ML estimates for known or invented materials (not simulated directly)

ML-r2SCAN predicts that BaLa8Ga3Sn2Au6 (C2/m, #12) has a CIELAB lightness of 76.6. ML-r2SCAN gives Sn2Zn7 (P-31m, #162) a CIELAB lightness of 91.9.